Estimates, from a fitted model

Columns: ML-estimated volume per atom [Å³]; ML-estimated elastic modulus [gigapascals]; ML-estimated characteristic Debye temperature [kelvin]; ML-estimated bulk modulus [GPa]
Ba3ErIr2O9: 14.47 132 330 140
Ca0.93Co1.07GeO4: 12.33 120 454 110
P21/c LiVPtO5: 11.43 105 376 75
TbBPt2: 15.93 146 252 170
Ca2Ti2Ge0.98In0.02SiO10: 11.76 150 545 120
Na3Sm14Mo6O36: 13.29 159 410 130
KCa2Fe5Si8O24: 11.77 129 553 110
SnCd6As4I6: 31.6 31.6 149 27
Li2Si3BHO9: 10.33 114 647 67
Cs3YSi3H2O10: 16.10 64 315 47
S6Ga2Ni3O18: 12.39 83 418 56
Rb2Cr6Ge3Se14: 23.3 57 223 41
Li3ErAs6O18: 12.40 94 411 67
CeZn6CuAs6: 20.3 95 288 70
Zn3PI3: 30.1 38.1 179 27
NaVGe2C6O5: 15.21 54 352 38
GaNi2Bi2Se2O4: 15.59 103 261 80
Dy4S3N2: 21.1 109 287 80
ordered K0.5Na0.5NO3: 14.07 27.5 295 22
Ca3MnH12Se2O17: 10.32 49.1 385 45
I41md Nb0.02Ta0.98P: 15.68 313 470 230
C2 CsNbAs2S7: 26.2 25.7 188 17
CrScBiO6: 13.35 100 351 100
ordered Cd0.5Hg0.5O2C2N2: 14.76 27.2 211 24